Properties predicted by machine learning for materials that may not exist (not simulated directly).

With ML-DFT (r2SCAN), we obtain for monoclinic V₂Pd₃Pt₄ [C2/m, monoclinic] an imaginary part of the interband dielectric function at 2 eV of 41. Calculations on Rh2Sb [C2/m] with ML-DFT (r2SCAN) yield an imaginary part of the interband dielectric function at 3 eV of 13.